Predictions of a model fitted to DFT for real and hypothetical materials:

compound	space group	case	method	remark	result
Cl7CuNa2Sc	R-3m	-	ML-r²SCAN	without LO-TO splitting	ω_max(Γ) 333 1/cm
NiO5P	P-6m2	-	ML-HSE06	-	predicted band gap 0.73 eV
Co12Si20TiTm7	C2/c	-	ML-r²SCAN	-	shear modulus of elasticity 97 GPa
Mg35Mn4GeO40	C2/m	-	ML-r2SCAN+U	-	K0 161 GPa
Ga23.8In14.9Mg1.6O59.7 glass	-	-	ML-r2SCAN+rVV10	a learned potential made the glass	volumetric mass density 5.86 g/cc
ordered Mg0.5Cd0.5S	I-42d	S on the Cd site	ML-r2SCAN+rVV10 with HSE06 band edges	further charges may be stable	ε(+1/0) − Ev 0.96 eV
As2BeSi	I-42d	at 300 K	ML-r²SCAN	-	lattice thermal conductivity without isotope scattering 130 W/mK
La3N11Ti6	P4bm	-	ML-r2SCAN, quasi-harmonic to first order	-	direction-averaged linear expansion coefficient αL(300 K) computed with the r2SCAN functional 6.2 ppm/K